| compound | symmetry | case | functional | result |
|---|---|---|---|---|
| InSbS4 | P2/m, no. 10 | (111) face | an ML model of the study of adsorption in HSE06 (starting from r²SCAN's structures) | HSE06 adsorption energy of O 2.01 eV |
| LaPd2Pb | Pn-3, no. 201 | (111) face | ML-RPBE | energy of nitrogen adsorption with the revised Perdew–Burke–Ernzerhof (RPBE) functional 0.25 eV |
| CsAl3O5 | Pnma, no. 62 | (101) face | ML-r2SCAN | F adsorption energy (r2SCAN) -0.60 eV |
| CaMgIn5 | P4/mmm, no. 123 | (001) face | ML-RPBE | energy of oxygen adsorption with the revised Perdew–Burke–Ernzerhof (RPBE) functional -0.40 eV |
| Hf2TeO7 | P21/c, no. 14 | (102) face | an ML model of the study of adsorption in HSE06 (starting from r²SCAN's structures) | CO adsorption energy (HSE06) -0.86 eV |
| NbRhPt4 | Cmmm | (310) surface | an ML model of the study of adsorption in HSE06+D4 (starting from r²SCAN+rVV10's structures) | ΔE_ads of S (HSE06-D4) -2.46 eV |
| ScZnNi9PtAu2 | P-3m1 | (20-21) surface | ML-RPBE | energy of hydrogen adsorption with the revised Perdew–Burke–Ernzerhof (RPBE) functional -0.54 eV |
| Na2UGeO6 | P42/m, no. 84 | (112) face | an ML model of the study of adsorption in HSE06+D4 (starting from r²SCAN's structures) | E_ads of CO (HSE06+D4) -0.40 eV |
| LiRhRuO4 | Pnma, no. 62 | (100) face | an ML model of the study of adsorption in HSE06+D4 (starting from r²SCAN's structures) | E_ads of OH (HSE06+D4) 0.28 eV |
| CuPd12Sn3 | P4/mmm | (001) surface | an ML model of the study of adsorption in HSE06+D4 (starting from r²SCAN's structures) | ΔE_ads of H (HSE06-D4) -0.66 eV |
| ZnGa2GeP4 | I-42m, no. 121 | (001) face | an ML model of the study of adsorption in HSE06+D4 (starting from r²SCAN+rVV10's structures) | E_ads of CO (HSE06+D4) -0.51 eV |
| Lu4Co3O9 | Pnma, no. 62 | (100) face | an ML model of the study of adsorption in HSE06+D4 (starting from r²SCAN's structures) | ΔE_ads of O (HSE06-D4) 1.82 eV |
| Cr3Si | Pm-3n | (100) surface | ML-r2SCAN | H adsorption energy (r2SCAN) -1.03 eV |
| nickel chromate | Cmcm, no. 63 | (010) face | an ML model of the study of adsorption in HSE06+D4 (starting from r²SCAN's structures) | ΔE_ads of H (HSE06-D4) -1.01 eV |
| MnPt2In2Rh2 | R-3m, no. 166 | (01-15) face | ML-RPBE | energy of sulfur adsorption with the revised Perdew–Burke–Ernzerhof (RPBE) functional -1.38 eV |
| LaRhPt2 | Cmcm, no. 63 | (010) face | an ML model of the study of adsorption in HSE06+D4 (starting from r²SCAN's structures) | ΔE_ads of H (HSE06-D4) -0.92 eV |
| Ru3Mg4 | Immm, no. 71 | (017) face | an ML model of the study of adsorption in HSE06 (starting from r²SCAN's structures) | CO adsorption energy (HSE06) -2.04 eV |
| Mo3Rh5 | Cmmm | (151) surface | ML-RPBE | energy of oxygen adsorption with the revised Perdew–Burke–Ernzerhof (RPBE) functional -0.93 eV |
| Nb6FeCo | Pm-3 | (111) surface | ML-RPBE | energy of oxygen adsorption with the revised Perdew–Burke–Ernzerhof (RPBE) functional -2.29 eV |
| Y5Cu2Al | I4/mcm, no. 140 | (321) face | an ML model of the study of adsorption in HSE06+D4 (starting from r²SCAN's structures) | E_ads of CO (HSE06+D4) -3.15 eV |
| ScFeSb | F-43m, no. 216 | (211) face | ML-r2SCAN | H adsorption energy (r2SCAN) -0.98 eV |
| GdGa3Mg9 | C2/m, no. 12 | (021) face | an ML model of the study of adsorption in HSE06 (starting from r²SCAN+rVV10's structures) | HSE06 adsorption energy of H -0.47 eV |
| BaPt2 | Fd-3m, no. 227 | (111) face | ML-RPBE | energy of hydrogen adsorption with the revised Perdew–Burke–Ernzerhof (RPBE) functional -0.99 eV |
| Y2Ni3IrSi4 | P-4m2, no. 115 | (114) face | ML-RPBE | energy of hydrogen adsorption with the revised Perdew–Burke–Ernzerhof (RPBE) functional -0.49 eV |
| Ga2Fe4N | P4/mmm, no. 123 | (112) face | ML-RPBE | energy of nitrogen adsorption with the revised Perdew–Burke–Ernzerhof (RPBE) functional -0.30 eV |
| LaSc2Te2As | Aem2, no. 39 | (211) face | ML-r2SCAN | N adsorption energy (r2SCAN) -1.72 eV |
| Co2Sb | I41/amd, no. 141 | (001) face | ML-r2SCAN | C adsorption energy (r2SCAN) 2.81 eV |
| Al4Zn | R-3m, no. 166 | (0001) face | ML-RPBE | E_ads of OH (RPBE) -0.31 eV |
| Y2ZrP3 | I4/mmm, no. 139 | (103) face | ML-RPBE | energy of hydrogen adsorption with the revised Perdew–Burke–Ernzerhof (RPBE) functional 0.45 eV |
| Rh2MnGe | Fm-3m, no. 225 | (110) face | ML-RPBE | energy of sulfur adsorption with the revised Perdew–Burke–Ernzerhof (RPBE) functional -1.49 eV |
| NbTe5 | Cmcm, no. 63 | (001) face | an ML model of the study of adsorption in HSE06+D4 (starting from r²SCAN's structures) | ΔE_ads of S (HSE06-D4) 0.55 eV |
| Mo4BS8 | F-43m, no. 216 | (111) face | ML-RPBE | energy of hydrogen adsorption with the revised Perdew–Burke–Ernzerhof (RPBE) functional -0.11 eV |